Ga3AsH2O7 in P-4m2, (113) facet by ML-r²SCAN+rVV10 => IP 7.06 eV
BiSF in P63/mmc by ML-HSE06 => ε_inf 7.57
Zn2HfGeW2O12 in Pnc2, neutral V_W, W-rich by ML-r²SCAN => defect formation energy 14.59 eV
Mg32ZnBi26 in P-31m, (0001) facet by ML-r²SCAN+rVV10 => specific surface energy 0.39 J/m^2
CsZnF3 in Pm-3m, (110) facet, from the bulk band edges by ML-HSE06 => IP 8.99 eV
Fr3K2Rb6Li4Tl9Cl24 in C2/m by ML-HSE06 => predicted band-gap energy 4.46 eV
GaAlSb2 in I-42d, interstitial H by an ML model of the study of a defect (r²SCAN+rVV10, against HSE06's band edges) (remark: further charges may be stable) => energy of formation of the defect with the Fermi energy at the gap centre, in the growth limit that favours it 1.69 eV
BaCoI4 in Pbcn, (001) facet, from the bulk band edges by ML-r²SCAN+rVV10 => IP 6.48 eV
K2Rb2CaAs2 in R3 by ML-r²SCAN+rVV10 => hole effective mass mp* 5.0 mₑ
KNiNpSe3 in P21/m by ML-r²SCAN+rVV10 => bulk modulus 34.1 GPa
NiTaO4 in P-1 by ML-r²SCAN => bulk modulus 181 GPa
Ca2SiO4 in I4/mmm, H_i by an ML model of the study of a defect (r²SCAN, against HSE06's band edges, with one trapped carrier's self-interaction removed) (remark: further charges may be stable) => energy of formation of the defect with the Fermi energy at the gap centre, in the growth limit that favours it 2.14 eV
a-S25Si28Se47 by ML-r²SCAN (remark: a learned potential made the glass) => zero-frequency dielectric constant 5.36
GaN(000-1) covered by ScIr by ML-r²SCAN with HSE06 band edges (remark: this method failed a lab check) => n-type barrier height 0.90 eV
a-Sn19S15Te66 by ML-r²SCAN+D3 (remark: a learned potential made the glass) => energy of formation -0.02 eV per atom
LaGaO3/LaAl0.5Sc0.5O3, pseudomorphic on Ca0.5Pb0.5Sn0.5Ti0.5O3(001) by an ML model of a dielectric-dependent hybrid + SOC (remark: this method failed a lab check) => hole barrier from LaGaO3 into LaAl0.5Sc0.5O3 0.00 eV
Mo2N(001) (I41/amd)/Ba3Nb2O8(01-15) (R-3m) contact, fit 4 by ML-r²SCAN+rVV10 with HSE06 band edges (remark: this method failed a lab check) => n-type barrier height 1.54 eV
Sc6SnSi2 in Immm by ML-r²SCAN+rVV10 => predicted band-gap energy 0.00 eV
CaAg2 in P6/mmm by ML-r²SCAN => ρ(300 K) 6.5 μΩ-cm
Sc6Ag5Au in Cmmm by ML-r²SCAN => shear modulus 35.3 GPa
a-As32Zn23Si7Te38 by ML-r²SCAN with HSE06's shift (remark: a learned potential made the glass; this method failed a lab check) => predicted band gap energy by the Tauc method 1.00 eV
MgZnSnVSbO8 in P212121, (120) facet by ML-r²SCAN => IP 6.00 eV
amorphous 44.9Al2O3-46.4SiO2-8.7TiO2 (mol%) by ML-r²SCAN (remark: a learned potential made the glass) => predicted band gap including tail states 3.25 eV
HfGeMn in Cmcm by ML-r²SCAN => shear modulus 80 GPa
Hf3CuSi3 in C2/m by ML-r²SCAN => plasma frequency 2.90 eV
Li(O2)4 in R-3m, neutral V_O, O-rich by ML-r²SCAN => defect formation energy 0.31 eV
K2PdCl6 in Fm-3m, (110) surface, from the bulk band edges by ML-r²SCAN+rVV10 => IP 7.59 eV
amorphous SiO2/HfO2 with an oxide layer of 75% W and 25% Ta by ML-r²SCAN (remark: a learned potential made the glass; this method failed a lab check; the HfO2 is largely crystalline) => Vth shift -0.216 V
P-3m1 La2O2S(01-11) on P63/mmc Er(0001) by ML-r²SCAN+rVV10 (remark: this method failed a lab check) => interfacial work of separation 1.65 J/m^2
Ba3Ga4 in I-43d by ML-r²SCAN+rVV10 => predicted band-gap energy 0.00 eV
NiTe2(0001) (P-3m1)/Lu2SiO5(11-1) (C2/c) contact by ML-r²SCAN+rVV10 with HSE06 band edges (remark: this method failed a lab check) => n-type barrier height 3.50 eV
CaBe2Te in Cmcm by ML-r²SCAN => ρ(300 K) 39.0 μΩ-cm